In12Ti12Zr9C28 (space group P3m1, #156) by ML-DFT (r2SCAN) => mean linear thermal expansion at 300 K 8 ppm/K
Pt3ZnO6 (space group Immm, #71) by ML-r²SCAN, quasi-harmonic to first order => mean linear thermal expansion at 300 K by r2SCAN 6 10⁻⁶/K
Mo2GaInLi2S2O16 (space group C2/m, #12) by ML-DFT (r2SCAN) (remark: without LO-TO splitting) => highest zone-center phonon 1164 cm⁻¹
CsLuZnS3 (space group Cmcm) by ML-DFT (r2SCAN) (remark: without LO-TO splitting) => highest zone-center phonon 339 cm⁻¹
GaSb0.3125P0.6875/GaAs0.125P0.625Sb0.25, (001) orientation, at the in-plane lattice constant of GaAs by ML-HSE06 with spin–orbit coupling (remark: this method failed a lab check) => electron barrier from the first layer into the second 0.0 eV
Ga4SrO7 (space group P6_3/m, #176) by ML-DFT (r2SCAN) => electronic permittivity 3.5
RhInCsS4 (space group I-4, #82), v_S defect by ML-r²SCAN with HSE06 band edges (remark: further charges may be stable) => transition level above valence band (0/-1) 1.4 eV
Au2BaSiSe3S (space group P1, #1) by ML-HSE06+D3 => formation energy -0.9 eV per atom